A fitted model's guesses for possibly hypothetical materials:

We ran ML-r²SCAN on monoclinic SrPd2Te4 (P21/m) and found that its C13 is 33 GPa.

We ran ML-r²SCAN+rVV10 on monoclinic Ag24NbSb7S32 (Cm) and found that its C13 is 37 GPa.

We ran ML-r²SCAN on tetragonal VTc4Si3 (I4/mcm) and found that its C13 is 171 GPa.

We ran ML-r²SCAN on monoclinic CaAl3O8 (Cm) and found that its C13 is 69 GPa.

We ran ML-r²SCAN+rVV10 and r²SCAN on monoclinic Al6Zn3In2Te16 (P21) and found that its C13 is 15 GPa.

When AlMn (P-1) is calculated with ML-r²SCAN, the C13 is 31 GPa.

We ran ML-r²SCAN and HSE06 on monoclinic LaYCu2O5 (C2) and found that its C13 is 94 GPa.

We ran ML-r²SCAN on tetragonal Ho2CaMg3 (P4/mmm) and found that its C13 is 32 GPa.

We ran ML-r²SCAN on tetragonal HfCo2Pd5 (I4/mmm) and found that its C13 is 150 GPa.

We ran ML-r²SCAN+rVV10 on orthorhombic Ba5Sr6P4N4 (Cmce) and found that its C13 is 28 GPa.

When monoclinic In4PtS7 (C2/m) is calculated with ML-r²SCAN, the C13 is 31 GPa.

We ran ML-r²SCAN and HSE06 on NiCoOSe (P63mc) and found that its C13 is 65 GPa.